Machine-learning estimates, not calculations

## silicon, Mn_i-Mn_i complex
estimated HSE06 results
remark: shallow levels aren't counted
location of ε(+2/+1) above the valence band edge: 0.69 eV

## ferroelectric orthorhombic HfO2, pair made of vanadium in an interstitial position and C at the O position
estimated HSE results
remark: shallow levels aren't counted
transition level above valence band (+8/+7): 1.94 eV

## wurtzite GaN in P63mc, Y at a site normally held by Ga directly beside Zn occupying one Ga site
ML-predicted HSE06 results
remark: shallow levels aren't counted
position of the 0/-1 level above the VBM: 0.4 eV

## 4H-SiC in P63mc, substitutional N on the C site as a nearest neighbour of the Au_Si substitutional defect
surrogate HSE06 results
remark: shallow levels aren't counted
(-1/-2) level measured from the valence band maximum: 2.34 eV

## m-ZrO2, Sn substituting for Zr paired with substitutional W on the Zr sublattice
ML-predicted HSE06 results
remark: shallow levels aren't counted
location of ε(+1/0) above the valence band edge: 3.57 eV

## cubic Y2O3 in Ia-3, H_i-N_i pair
ML-estimated HSE06 results
remark: shallow levels aren't counted
transition level for +4/+3 relative to the VBM: 0.3 eV

## Si2N2O in Cmc21, P_Si-Na_i complex
surrogate HSE06 results
remark: shallow levels aren't counted
+2/0 ionization level above the VBM: 3.4 eV

## bixbyite In2O3, Nb at an In site next to a Cu atom at an interstitial site
ML-estimated HSE06 results
remark: shallow levels aren't counted
+3/+2 charge-state transition energy above the VBM: 2.43 eV

## β-Ga2O3, single Cd atom replacing Ga adjacent to an extra N atom between lattice sites
estimated HSE06 results
remark: shallow levels aren't counted
+2/+1 ionization level above the VBM: 0.45 eV

## hafnon, HfSiO4, nearest-neighbor pair of an extra, interstitial chlorine atom and a V_Si vacancy
ML-estimated HSE06 results
remark: shallow levels aren't counted
-2/-3 level, VBM-referenced: 3.07 eV

## rutile SnO2, Cl on O's site next to Ga on Sn's site
ML-predicted HSE06 results
remark: shallow levels aren't counted
+3/+1 level, VBM-referenced: 0.17 eV

## quartz (SiO2) in P3221, Fe substituting for Si immediately neighbouring the P-on-Si substitution
ML-estimated HSE06 results
remark: shallow levels aren't counted
ε(0/-2) − E_V: 6.72 eV

## Hf0.5Zr0.5O2 in hafnia's polar orthorhombic form, with Hf and Zr in alternate (001) planes, Cd_Zr substitutional defect paired with Ti occupying one Hf site at nearest-neighbour distance
estimated HSE06 results
remark: shallow levels aren't counted
transition level for -1/-2 relative to the VBM: 1.19 eV

## alpha-Al2O3 in R-3c, Sn_Al-Ta_Al pair
ML-estimated HSE06 results
remark: shallow levels aren't counted
-1/-2 charge-state transition energy above the VBM: 7.52 eV

## InGaZnO4 in P2/m, Ag_Ga-Si_Ga complex, an ordered alloy
ML-estimated HSE06 results
remark: shallow levels aren't counted
transition level above valence band (+1/0): 0.57 eV

## rutile GeO2, Ti substituting for Ge with one N atom in place of a host O atom as its nearest neighbour
ML-estimated HSE06 results
remark: shallow levels aren't counted
0/-1 ionization level above the VBM: 2.17 eV

## rutile TiO2, F on the O sublattice adjacent to Mg occupying one Ti site
ML-predicted HSE06 results
remark: shallow levels aren't counted
transition level above valence band (-1/-2): 3.19 eV

## zinc-blende GaAs in F-43m, substitutional carbon on the arsenic sublattice paired with substitutional rhenium on the gallium sublattice
ML-predicted HSE06 results
remark: shallow levels aren't counted
transition level above valence band (0/-1): 1 eV

## hexagonal La2O3, nearest-neighbour configuration of F at a site normally held by O and Li at an interstitial site
surrogate HSE06 results
remark: shallow levels aren't counted
0/-2 level relative to the VBM: 5.12 eV

## 2H-MoS2 in P63/mmc, nearest-neighbor pair of carbon substituting for molybdenum and arsenic on the sulfur site
ML-HSE06 results
remark: shallow levels aren't counted
transition level above valence band (+1/0): 0.03 eV

## litharge-type SnO, interstitial N beside Y at a Sn site
estimated HSE06 results
remark: shallow levels aren't counted
transition level above valence band (+2/0): 0.01 eV

## zinc-blende ZnTe, single Si atom replacing Te with Zr substituting for Zn as its nearest neighbour
estimated HSE06 results
remark: shallow levels aren't counted
thermodynamic 0/-2 level above the valence band: 1.97 eV

## ZrSiO4 in I41/amd, one C atom in place of a host O atom as a nearest neighbour of Sc on the Zr sublattice
ML-predicted HSE06 results
remark: shallow levels aren't counted
+3/+1 ionization level above the VBM: 2.81 eV

## tetragonal SrTiO3 in I4/mcm, substitutional C on the Sr sublattice next to Sc at a Ti site
estimated HSE06 results
remark: shallow levels aren't counted
E(-1/-3) − E_VBM: 3.21 eV

## CaF2 in Fm-3m, B on Ca's site next to interstitial H
ML-HSE06 results
remark: shallow levels aren't counted
transition level above valence band (0/-2): 8.44 eV

## wurtzite ZnO in P63mc, Ti occupying one Zn site adjacent to an extra Zn atom between lattice sites
ML-predicted HSE06 results
remark: shallow levels aren't counted
transition level above valence band (+4/+3): 1.42 eV

## wurtzite BeO, P on Be's site next to interstitial H
ML-predicted HSE06 results
remark: shallow levels aren't counted
+4/+2 charge-state transition energy above the VBM: 2.01 eV

## zinc-blende BN, Al atom occupying a B site next to Ca at a B site
ML-HSE06 results
remark: shallow levels aren't counted
transition level above valence band (0/-1): 1.51 eV